# ML estimates for possibly hypothetical materials (not simulated directly)

an ML model of the study of a defect (r2SCAN, against HSE06's band edges) gives the point defect Si_Ga in gallium nitride [P4/mcc, no. 124] (remark: further charges may be stable) a defect's formation energy in mid-gap, under the growth that favours it of -0.51 eV.
ML-r2SCAN with HSE06 band edges predicts that the point defect V_Al in zinc aluminate [Fd-3m, no. 227] (at the chemical potential limit most favorable to the defect) (remark: further charges may be stable) has a formation energy with Fermi level in mid gap of 3.58 eV.
ML-r2SCAN with HSE06 band edges predicts that interstitial H in Mg5CdO6 [C2/m] (in the growth that favours it most) (remark: further charges may be stable) has a formation energy with Fermi level in mid gap of 1.68 eV.
ML-r2SCAN with HSE06 band edges gives the point defect P_In in In2O5P [P-1, no. 2] (at the chemical potential limit most favorable to the defect) (remark: further charges may be stable) a formation energy with Fermi level in mid gap of 1.27 eV.